Ba₃CuAg (P2₁2₁2₁) by ML-DFT-r2SCAN → room-temperature resistivity 117 μΩ cm
amorphous La37Al27Si20Sr16 oxynitride with 35% N by ML-DFT-r2SCAN (remark: a learned potential made the glass) → ε_s 16.7
La2HgThO6 (Cc) by ML-DFT-r2SCAN → K_0 112 GPa
Pb(100)/1L-α-In₂Se₃ (tetrahedral In down) contact by ML-r2SCAN+rVV10 with HSE06 band edges (remark: this method failed a lab check) → n-type Schottky barrier 0.16 eV
BeCr2O4 (Pnma), (111) surface, from the bulk band edges by ML-DFT-HSE06 → E_vac − E_VBM 7.21 eV
Rb₄Fe₂O₅ (C2/c) by ML-DFT-HSE06 → high-frequency relative permittivity 3.04
K₃BeAg₃PbBr₂₂ (P2₁/c) by ML-r2SCAN+rVV10 → shear modulus of elasticity 5.6 GPa
CaAlPt₂ (P4/mmm) by ML-DFT-r2SCAN → formation enthalpy -0.99 eV/atom
amorphous Si₀.₉Sr₀.₁O₁.₉ on top of 1L-MoS₂ by ML-r2SCAN with hybrid band edges (remark: a learned potential made the glass; this method failed a lab check) → conduction band offset (barrier for electrons) 2.94 eV
La2Rh4SnGe3 (P-4m2) by ML-DFT-r2SCAN → Drude plasma energy ħΩ_p 3.77 eV
Si(111)–NiAl interface, with segregated Ge by ML-DFT-r2SCAN → specific interfacial energy 0.82 J/m2
TiO₂(100) [P4₂/mnm] with a BaSe(100) overlayer by ML-r2SCAN+rVV10 (remark: this method failed a lab check) → work of separation W_sep 0.49 J/m2
Re3HS4 (C2/m), Re on S's site by ML-r2SCAN+rVV10 with HSE06 band edges (remark: further charges may be stable) → charge-state transition level (0/-) referenced to the VBM 1.30 eV
amorphous BeZrO₃ on top of SiGe by ML-r2SCAN with hybrid band edges (remark: a learned potential made the glass; this method failed a lab check) → conduction band offset (barrier for electrons) 2.01 eV
Ba₂EuPaO₆ (P2₁/c), europium interstitial (Euᵢ) by ML-r2SCAN with HSE06 band edges (remark: further charges may be stable) → charge-state transition level (+/0) referenced to the VBM 2.97 eV
Sr₄Mn₃O₁₀ (Cmcm) by ML-r2SCAN+U → effective mass of electrons 7.9 m_0